Surrogate-model predictions for real and hypothetical materials.

- a-(In₂O₃)₀.₂₉₉(SnO₂)₀.₃₅₁(ZrO₂)₀.₃₅₁: ML-r²SCAN+rVV10 (remark: a learned potential made the glass) Young's modulus of elasticity 119 GPa
- Cmcm CaSO₄(010) covered by P4₁2₁2 Ti₅Si₄(001): ML-r²SCAN+rVV10 (remark: this method failed a lab check) ideal work of separation (W_sep) 0.80 J m-2
- monolayer Bi2Se3 on Ti2CCl2: ML-r²SCAN+rVV10 work of separation without relaxation 0.24 J m-2
- Li2B3ON3 in Pm: ML-DFT (r2SCAN) shear modulus μ 116 GPa
- BaAg₂PbS₃ in P2₁/c: ML-r²SCAN+rVV10 hole eff. mass 1.03 m0
- Tm₄AlTe₃ in P2/c: ML-DFT (r2SCAN) shear modulus μ 36.5 GPa
- amorphous Zr56La37Y7 oxide: ML-r²SCAN+rVV10 (remark: a learned potential made the glass) Young's modulus of elasticity 110 GPa
- Co₃Pt₄Zn in P4/mmm: ML-DFT (r2SCAN) shear modulus μ 91 GPa
- SrAu₂SnSeS₃ in R3: ML-hybrid DFT (HSE06) electronic dielectric constant 5.99
- Mn₃RhN in Pm3̄m, Mn diffusion via vacancies, path: the easiest: ML-r²SCAN on a learned potential's paths diffusion barrier 1.04 eV
- (0 0 1)-oriented Ba₃Sn₃N₄ surface in C2/m: ML-RPBE RPBE adsorption energy of Cl -1.70 eV
- Rb₂CoPd₂S₄ in Fmmm: ML-hybrid DFT (HSE06) predicted band gap 1.98 eV